Formula; Symmetry; Method; Cohesive energy per atom [eV/atom]
Ba2Ru2ZnAl4; P-4m2; ML-r2SCAN; 3.94
BaSrS2; P-1; ML-r2SCAN+rVV10; 5.04
Ag2WO4; P-3; ML-r2SCAN; 5.01
Sr3Gd2O7; Ccce; ML-r2SCAN; 5.81
Y3ThN4; Cmmm; ML-r2SCAN; 6.59
CaMnO(BO3); Pnma; ML-r2SCAN; 6.00
Ti2TcOs; Fm-3m; ML-r2SCAN; 6.61
YMoAsO; P4/nmm; ML-r2SCAN; 5.81
ZrNbCrS5; C2/c; ML-r2SCAN+rVV10; 5.31
CaGe6N4; Cc; ML-r2SCAN; 4.32
V3Cr2Rh; P4/mmm; ML-r2SCAN; 4.56
SrLa3AsSe4; Cm; ML-r2SCAN; 5.14
K3TeI; R3; ML-r2SCAN+rVV10; 2.68
Ba7Ge2Pd2Pt; I-43m; ML-r2SCAN+rVV10; 3.82
Rb4SiCF12; P31m; ML-r2SCAN+rVV10; 4.39
SbSeBr3; Pnma; ML-r2SCAN+rVV10; 2.45
RbNa3Mg2W2O12; R-3m; ML-r2SCAN; 5.01
Tb5Ru2Te2; Cmce; ML-r2SCAN; 5.21
RbLiMnS3; P2_1/m; ML-r2SCAN+rVV10; 3.64
AlRhSr2; Cmcm; ML-r2SCAN; 3.56
FrLiTlI3; P21/m; ML-r2SCAN+rVV10; 2.80
RbCuMgS2; I-4m2; ML-r2SCAN; 3.61
CaTcB4; Pbam; ML-r2SCAN; 5.98
Ba5La5C2N3; Cmmm; ML-r2SCAN+rVV10; 4.67